Surrogate-model predictions

Task: estimate the ML-estimated HSE06 result for a complex of molybdenum on the hafnium site and interstitial chromium in monoclinic HfO2 (remark: shallow levels aren't counted).
Answer: E(0/-1) − E_VBM 4.34 eV

Q: What does ML-HSE06 give for sodium replacing a silicon atom paired with a missing oxygen atom in α-quartz SiO2 (remark: shallow levels aren't counted)?
A: The transition level above valence band (-1/-2) is 5.07 eV.

Task: estimate the ML-predicted HSE06 result for the first-neighbour pair formed by a single Mn atom replacing Ga and a single Zn atom replacing Ga in wurtzite GaN (remark: shallow levels aren't counted).
Answer: 0/-1 ionization level above the VBM 1.33 eV

Q: What does estimated HSE06 give for a complex of Au substituting for Si and N on the Si sublattice at nearest-neighbour separation in 3C-SiC (F-43m) (remark: shallow levels aren't counted)?
A: The thermodynamic +1/0 level above the valence band is 0.36 eV.

Q: What does ML-estimated HSE06 give for the Cr interstitial next to W substituting for In in InGaZnO4 (P2/m) (an ordered alloy) (remark: shallow levels aren't counted)?
A: The location of ε(+3/+2) above the valence band edge is 2.18 eV.

Task: estimate the surrogate HSE06 result for the 1NN complex of substitutional S on the N site with the As_N substitutional defect in wurtzite AlN (remark: shallow levels aren't counted).
Answer: transition level above valence band (+2/+1) 0.98 eV

Q: What does ML-estimated HSE06 give for interstitial Co next to interstitial Ni in θ-Al2O3 (remark: shallow levels aren't counted)?
A: The thermodynamic charge transition level (0/-1) from the valence band is 6.01 eV.